# Machine-learning estimates (not simulated directly)

With ML-r²SCAN, we obtain for BaNaO9P3 (P-1) a conduction-band effective mass of 0.53 m₀. Calculations on the (100) surface of In2K4O5 (P21/c) (from the bulk band edges) with ML-HSE06 yield a valence band maximum below the vacuum level of 4.37 eV. Calculations on Ni(111) on TiO2-terminated BaTiO3(001) (cubic perovskite structure) with ML-r2SCAN+rVV10 with HSE06 band edges yield an n-type Schottky barrier height of 0.14 eV. Calculations on Ni(001) on LaGaO3(120) (orthorhombic perovskite structure) with ML-r2SCAN+rVV10 with HSE06 band edges yield an n-type Schottky barrier height of 2.40 eV.